Estimated by a model fitted to DFT

α-quartz SiO2 (P3221), Hf(Si)-B(Si) pair by ML-estimated HSE06 (remark: shallow levels aren't counted) -> (0/-) defect level above the top of the valence band 2.1 eV
α-Al2O3 (R-3c), Sc on Al's site next to interstitial F by ML-HSE06 -> binding energy (positive if bound) for Fermi level in the middle of the gap 0.67 eV
hexagonal BN, Ni(B)-Na(B) pair by ML-predicted HSE06 (remark: shallow levels aren't counted) -> (2-/3-) defect level above the top of the valence band 4.12 eV
tetragonal rutile SnO2, Ti(Sn)-Mn(Sn) pair by ML-predicted HSE06 -> binding energy (positive if bound) for neutral pair from neutral constituents 0.18 eV
ZnSe (F-43m), Au migration by the interstitial mechanism, zinc-blende, charge +1 by estimated r2SCAN -> migration barrier 0.46 eV
cubic Y2O3 (Ia-3), Sn(Y)-As(O) pair by ML-estimated HSE06 -> binding energy (positive if bound) for As(O)^- + Sn(Y)^- → (As(O)–Sn(Y))^2- 0.7 eV
zinc-blende GaSb, V(Sb)-Cu(Ga) pair by ML-estimated HSE06 -> binding energy (positive if bound) for Cu(Ga)^2- + V(Sb)^- → (Cu(Ga)–V(Sb))^3- 0.29 eV
InGaZnO4 (P2/m), Sr on Zn's site next to interstitial Cr, an ordered alloy by ML-predicted HSE06 (remark: shallow levels aren't counted) -> (+/0) defect level above the top of the valence band 2.77 eV
monoclinic HfO2, N(i)-La(Hf) pair by ML-predicted HSE06 -> binding energy (positive if bound) for La(Hf)^- + N(i)^3- → (La(Hf)–N(i))^4- -0.17 eV
ZrO2 (P21/c), Pt migration by the interstitial mechanism, monoclinic, charge +4 by surrogate r2SCAN -> migration barrier 3.55 eV
SiC (F-43m), Zn migration by the vacancy mechanism, 3C, on Si's site, paired with a vacancy of Si, charge -1 by estimated r2SCAN -> migration barrier 4.16 eV
diamond-cubic Si, Ge(i) migration, charge state -2 by estimated r2SCAN -> migration barrier 0.73 eV